Estimates, from a fitted model

For each compound: ML-estimated melting temperature T_m [kelvins]; ML-estimated volume per atom [Å^3]; ML-estimated formation enthalpy [eV atom⁻¹]
Nd26Fe8In9: 1018 27.8 -0.32
Mn4S7: 1215 18.98 -0.75
HoB2SeI7: 666 36.1 -0.67
ScSF: 1798 17.34 -3.1
Mg4Bi3: 976 28.2 -0.32
BeGa2O4: 1906 9.24 -2.5
As4BiTb3: 1599 23.8 -1.1
Ta3B: 2814 14.58 -0.42